Estimates for ideal, clean interfaces

Pm-3m LaCd(100) on C2/m Ni3Sn4(100) by surrogate r²SCAN+rVV10 => work per unit area to separate the interface into two free surfaces 2.82 J m-2
orthorhombic SrSi6N8(100)/trigonal Li2ZrF6(10-10) by surrogate r²SCAN+rVV10 => work per unit area to separate the interface into two free surfaces 1.6 J m-2
rhombohedral ZnPdF6(0001)/trigonal Tm2O2S(0001) by surrogate r²SCAN+rVV10 => work per unit area to separate the interface into two free surfaces 1.22 J m-2
cubic GaAs(110)/half-Heusler NdPdBi(110) by surrogate r²SCAN+rVV10 => work per unit area to separate the interface into two free surfaces 1.14 J m-2
Cu3Au(111)/Ti-terminated 211 MAX-type Ti2SnC(0001) by surrogate r²SCAN+rVV10 (remark: this method has passed no lab check, and failed one on pairs that react) => reversible work per unit area to separate the interface into two free surfaces 4.14 J m-2
body-centered tetragonal In(110)/tetragonal ZnSiAs2(110) by surrogate r²SCAN+rVV10 (remark: this method failed a lab check: work of separation) => work per unit area to separate the interface into two free surfaces 0.9 J m-2
hexagonal Hf5Ge3(10-11)/rhombohedral KSmS2(10-14) by surrogate r²SCAN+rVV10 (remark: this method failed a lab check: work of separation) => work per unit area to separate the interface into two free surfaces 1.49 J m-2
Fm-3m Cs2SnCl6(100) on Pm-3m K3OI(100) by surrogate r²SCAN+rVV10 => work per unit area to separate the interface into two free surfaces 0.46 J m-2
fcc Pd(110)/fergusonite NdNbO4(010) by surrogate r²SCAN+rVV10 (remark: this method failed a lab check: work of separation) => work per unit area to separate the interface into two free surfaces 1.15 J m-2
monoclinic BiO2(100)/tetragonal InGaP2(112) [zincblende (110)] by surrogate r²SCAN+rVV10 => work per unit area to separate the interface into two free surfaces 0.68 J m-2
tetragonal BaNb4O6(001)/zinc-blende ZnTe(110) by surrogate r²SCAN+rVV10 (remark: this method failed a lab check: work of separation) => work per unit area to separate the interface into two free surfaces 0.55 J m-2
orthorhombic Pt2Ge3(100)/δ-NbN(100) by surrogate r²SCAN+rVV10 => work per unit area to separate the interface into two free surfaces 2.08 J m-2
Fm-3m YH2(110) on Pm-3m AuZn(100) by surrogate r²SCAN+rVV10 => work per unit area to separate the interface into two free surfaces 2.14 J m-2
cubic AlAs(110)/tetragonal CuGaSe2(101) by surrogate r²SCAN+rVV10 => work per unit area to separate the interface into two free surfaces 0.72 J m-2
Cmcm HfSi2(021) on Cmc21 WP2(010) by surrogate r²SCAN+rVV10 => work per unit area to separate the interface into two free surfaces 1.71 J m-2
hexagonal BaAg5(11-21)/A15 Nb3Te(100) by surrogate r²SCAN+rVV10 => work per unit area to separate the interface into two free surfaces 2.15 J m-2